Output of a DFT surrogate for materials that may not exist:

1. La2Zn3Ru4 in Immm: ML-DFT (r2SCAN) shear modulus G 36.8 GPa
2. Y2Au on a zinc oxide (10-10) substrate: ML-DFT (r2SCAN) interface energy -5.34 J/m2